Surrogate-model predictions

ML-HSE run on rocksalt MgO, Sc_Mg-Y_Mg associate finished: binding energy (positive if they attract) (Fermi level at the conduction band's bottom) = 0.72 eV
ML-predicted HSE run on HfSiO4 (I41/amd), Ag on Si's site next to Ga on O's site finished: binding energy (positive if they attract) (Ag_Si(-2) + Ga_O(+3) → Ag_Si–Ga_O(+1)) = 5.17 eV
surrogate HSE run on β-Ga₂O₃, Y_Ga-Zr_Ga associate finished: binding energy (positive if they attract) (Fermi level at the conduction band's bottom) = 0.07 eV
ML-HSE run on C (Fd-3m), Be on C's site next to Mn on C's site finished: binding energy (positive if they attract) (between neutral defects) = 5.85 eV